Calculated results with some random noise added

{"formula": "Sc2O3", "sg": "Ia-3", "case": "S migration by the interstitial mechanism, bixbyite, charge +2", "xc": "approximate r2SCAN", "long-range migration barrier (in all three dimensions) [eV]": 1.13}
{"formula": "monoclinic HfO2", "sg": "P21/c", "case": "nearest-neighbour configuration of Si on the Hf sublattice and the Si-on-Hf substitution", "xc": "approximate HSE06", "0/-2 level, VBM-referenced [eV]": 5.23}
{"formula": "quartz (SiO2)", "sg": "P3221", "case": "Mg_Si-Zr_Si pair", "xc": "approximate HSE06", "remark": "Mg_Si–Zr_Si(0) has rearranged away from the named sites; the host may rearrange around Mg_Si–Zr_Si(0)", "transition level above valence band (0/-2) [eV]": 3.51}
{"formula": "zinc-blende GaAs", "case": "complex of a vacancy left by a missing As atom and Ga substituting for As at nearest-neighbour separation", "xc": "approximate HSE06", "remark": "Ga_As–v_As can rearrange into a lower defect; v_As can rearrange into a lower defect", "pair binding energy at total charge 0 [eV]": 0.44}
{"formula": "Al2O3", "sg": "R-3c", "case": "interstitial Cl diffusion, corundum, charge +1", "xc": "approximate r2SCAN", "energy barrier for diffusion (excluding formation) (in all three dimensions) [eV]": 1.7}
{"formula": "litharge-type SnO", "case": "nearest-neighbour configuration of In on the Sn sublattice and the K-on-Sn substitution", "xc": "approximate HSE06", "binding energy for E_F pinned at mid-gap [eV]": -0.41}
{"formula": "diamond", "case": "Mg_C-P_C pair", "xc": "approximate HSE06", "pair binding energy at total charge -1 [eV]": 1.51}
{"formula": "monoclinic ZrO2", "case": "N occupying one O site immediately neighbouring one Sc atom in place of a host Zr atom", "xc": "approximate HSE06", "equilibrium binding energy at the conduction band's bottom [eV]": -0.5}
{"formula": "wurtzite AlN", "sg": "P63mc", "case": "Ge on Al's site next to interstitial H", "xc": "approximate HSE06", "charge-conserving binding energy for Ge_Al(+1) + H_i(-1) → Ge_Al–H_i(0) [eV]": 0.49}
{"formula": "wurtzite ZnO", "case": "Cl on O's site next to Ga on Zn's site", "xc": "approximate HSE06", "binding energy (positive if they attract) (between neutral defects) [eV]": -0.56}
{"formula": "rock-salt TiC", "case": "Si_Ti-V_Ti pair", "xc": "approximate r2SCAN", "remark": "The C atoms round a vacancy of Ti can bond to each other in many ways, of which a search meets only some", "activation energy for migration (in all three dimensions) [eV]": 5.77}
{"formula": "zinc-blende InP", "sg": "F-43m", "case": "Cd at an In site next to substitutional Cd on the In sublattice", "xc": "approximate HSE06", "-1/-2 charge-state transition energy above the VBM [eV]": 0.43}
{"formula": "Co", "sg": "P63/mmc", "case": "C_i, hcp", "xc": "approximate r2SCAN", "hopping barrier for long-range diffusion (within the (0 0 1) plane) [eV]": 1.22}
{"formula": "TiO2", "sg": "I41/amd", "case": "Y_Ti with a neighbouring V_Ti with charge -5, anatase", "xc": "approximate r2SCAN", "remark": "The guest and the vacancy have formal charges of one sign, so they may repel, and be kept together only by the definition", "activation energy for migration (along [0 1 0]) [eV]": 2.02}
{"formula": "hexagonal GaN", "case": "C occupying one Ga site paired with substitutional Si on the Ga site at nearest-neighbour distance", "xc": "approximate HSE06", "binding energy of the neutral pair [eV]": 1.32}
{"formula": "HfZrO4", "sg": "Pc", "case": "Ta at a site normally held by Hf and the H interstitial on neighbouring sites, an ordered alloy", "xc": "approximate HSE06", "+2/0 ionization level above the VBM [eV]": 3.91}